Estimates, from a fitted model

For each compound: ML-estimated highest phonon frequency [meV]; ML-estimated Debye temperature [K]
Cs2HfMn(CN)6 (P21/c) = 270 238
Sr2PtN2 = 93 292
CoGdO3 = 83 463
Lu2S2Se = 36 242
SrLa2ZnTe5 = 24 191
LiMnP = 49 406
Ni3Ir4S12 (Im-3, #204) = 51 320
SnMoO4 = 96 531